Estimates, from a fitted model

compound | ML-estimated melting point [kelvin]
PtPb2, 908
Ba2Mg(AlO3)2, 1894
Rb3YI6, 909
Na2BeBr2Cl2, 691
Bi4PbTe3 [I4/mcm, no. 140], 797
Al5Ge3, 835
MgCd2F6, 1330
La2Mn2O7, 1909
Rb3LaF6, 1217
BaCdSiS4, 1387
NiRh2, 1776
V15AsPdW9, 2085
MgTa [Pm-3m, no. 221], 1666
Nb0.43Ta0.57, 2853
NaCl0.5F0.5, 1092
OBr [Aea2], 254
NaCu5, 1106
Hf2Ni7, 1752
Al2Li5, 745
CdBrCl, 816
MnSn2N2, 1138
GdGa3, 1373
CdI, 691
europium(III) bromide, 879
Eu3GeH3Br5, 885
Fe4V2O11, 1477
thallium(III) bromide, 427
samarium ditelluride, 1664
InAg(PO3)2, 1217
GaPd3, 1452
Cs3P2F9, 535
Sr2Te3, 1330